Surrogate-model predictions

Pm-3m TmIn3(111) on P63/mmc Tm(0001) by surrogate r²SCAN+rVV10 -> work of separation 2.5 J m⁻²
Pm-3m Ca3SnO(110) on Pnnm FeP2(010) by surrogate r²SCAN+rVV10 -> work of separation 1.4 J m⁻²
Mn<sub>2</sub>Au (103) [I4/mmm] grown on Nd<sub>2</sub>O<sub>3</sub> (0001) [P-3m1] by surrogate r²SCAN+rVV10 (remark: this method failed a lab check: work of separation) -> work of separation 1.3 J m⁻²
RuO<sub>2</sub> (110) [P4<sub>2</sub>/mnm] grown on CaTe (100) [Fm-3m] by surrogate r²SCAN+rVV10 (remark: this method failed a lab check: work of separation) -> work of separation 1.1 J m⁻²
Ti<sub>2</sub>C (110) [Fd-3m] grown on Nb<sub>5</sub>Se<sub>4</sub> (100) [I4/m] by surrogate r²SCAN+rVV10 -> work of separation 2.4 J m⁻²
R-3m As(0001) on Fm-3m Co(100) by surrogate r²SCAN+rVV10 -> work of separation 1.9 J m⁻²
Fm-3m Au(111) on Fm-3m CaS(100) by surrogate r²SCAN+rVV10 (remark: this method failed a lab check: work of separation) -> work of separation 0.8 J m⁻²
Re (0001) [P6<sub>3</sub>/mmc] grown on RbLaO<sub>2</sub> (10-14) [R-3m] by surrogate r²SCAN+rVV10 (remark: this method failed a lab check: work of separation) -> work of separation 0.9 J m⁻²
ThNi<sub>2</sub> (10-10) [P6/mmm] grown on RbSmSe<sub>2</sub> (10-14) [R-3m] by surrogate r²SCAN+rVV10 (remark: this method failed a lab check: work of separation) -> work of separation 1.5 J m⁻²
I4/mcm Mo5Si3(110) on Fm-3m Pt(110) by surrogate r²SCAN+rVV10 -> work of separation 5.1 J m⁻²
FePt (101) [P4/mmm] grown on Co<sub>2</sub>B (110) [I4/mcm] by surrogate r²SCAN+rVV10 -> work of separation 3.7 J m⁻²
Pd<sub>2</sub>B (010) [Pnnm] grown on CuScS<sub>2</sub> (11-20) [P3m1] by surrogate r²SCAN+rVV10 (remark: this method failed a lab check: work of separation) -> work of separation 1.4 J m⁻²
Mg<sub>2</sub>Sn (110) [Fm-3m] grown on InOF (011) [Fddd] by surrogate r²SCAN+rVV10 -> work of separation 1.7 J m⁻²
NaTmS<sub>2</sub> (0001) [R-3m] grown on SrIn<sub>2</sub>O<sub>4</sub> (100) [Pnma] by surrogate r²SCAN+rVV10 -> work of separation 1 J m⁻²
R-3 BaSnF6(10-10) with a Fm-3m Ir(100) overlayer by surrogate r²SCAN+rVV10 (remark: this method failed a lab check: work of separation) -> work of separation 0.4 J m⁻²
ScS (100) [Fm-3m] grown on YTaO<sub>4</sub> (001) [P2/c] by surrogate r²SCAN+rVV10 (remark: this method failed a lab check: work of separation) -> work of separation 1.6 J m⁻²